Source of all values: a machine-learned model estimating the named method's output, not calculations or measurements. Some random noise has been added.

The entry for an overlayer of Fe (110) on Pd-ended PdCoO2 (0001) (delafossite structure) with Mn at a dose of 1.3e15 cm^-2 at the buried interface (remark: not checked against measurements) records the ML-predicted DFT (r2SCAN) interfacial work of separation as 4.8 J/m^2.
With the ML-predicted DFT (r2SCAN) functional, the interface segregation energy (lowest-energy interface site minus semiconductor bulk site) for one Ru atom in an interstitial position at the interface between Nb3Sn and Si (110) (remark: an idealized interface) works out to -3.6 eV.
When N at an interstitial site at the Ge (111) face beneath a layer of Au (fcc) (remark: an idealized interface) is treated with ML-predicted DFT (r2SCAN), the bulk-to-interface segregation energy is -0.74 eV.
In the ML-predicted hybrid DFT (HSE06) description of Bi on W's site next to interstitial Zn in 2H-WSe2 (P63/mmc), the association energy (isolated defects minus complex) for neutral defects is 2.12 eV.
The ML-predicted DFT (r2SCAN) value of the relaxed film-substrate work of separation for RhSi (001) (FeSi structure) coated with W (110), with 3.4 atoms of Ti per square nanometre at the boundary (remark: not checked against measurements) is about 3.6 J/m^2.
